tetragonal Mg$_2$NiF$_6$(110) in P4$_2$/mnm was studied in ML-r2SCAN meta-GGA, where its surface energy σ equals 0.78 J m⁻².